{"compound": "Sc2Ga", "space_group": "R-3m, No. 166", "method": "ML-r2SCAN+rVV10", "constant-volume specific heat capacity at 298 K [J/g·K]": 0.443}